Provenance: each value below was estimated by a machine-learned model emulating the named method, and none was calculated or measured. Some random noise has been added.

Estimated neutral-interstitial binding energy for the complex formed when the Au_i defect joins a monovacancy with one Sb substituted in its first shell in Si (ML-estimated hybrid DFT (HSE06)): about 5.1 eV.
For the arsenic-indium pair (As_{Si}–In_{Si}) in zinc-blende Si₀.₅Ge₀.₅ (F4̄3m, cubic, long-range-ordered alloy), the binding energy (positive if they attract) (between neutral defects) expected from ML-estimated hybrid DFT (HSE06) is 1.5 eV.
Going by ML-estimated hybrid DFT (HSE06), the capture energy (drop in energy on adding one neutral interstitial to the neutral cluster) for an extra niobium atom between lattice sites attached to a single Sb3V defect in diamond cubic elemental silicon (Fd-3m, cubic) should be 1.8 eV.
Turning to the B_Si-Hf_Ge complex in zinc-blende Si₀.₅Ge₀.₅ (an ordered alloy), the ML-estimated hybrid DFT (HSE06) pair binding energy (neutral defects, positive means attraction) amounts to 0.7 eV.
With ML-estimated hybrid DFT (HSE06), the interstitial trapping energy (energy before capture minus energy after, neutral charge states throughout) for diamond cubic Si (Fd-3m) containing ruthenium at an interstitial site attached to the dopant-decorated vacancy Te4V is 1.1 eV.
For the pairing energy (positive means attraction) for neutral defects for Zr on Si's site next to interstitial Au in diamond cubic Si (Fd-3m), the ML-estimated hybrid DFT (HSE06) value is 2.85 eV.
Within ML-estimated hybrid DFT (HSE06), the total binding energy (neutral cluster relative to all its separate neutral parts, positive if bound) for a dopant-vacancy complex of composition Se2Si2V in diamond-cubic Ge (Fd-3m) comes to about 4.41 eV.
With the ML-estimated hybrid DFT (HSE06) functional, the binding energy (positive if they attract) (between neutral defects) for a complex of Mo in an interstitial position and substitutional Be (Mo_i–Be_Si) in diamond cubic Si (Fd-3m) works out to 2.53 eV.
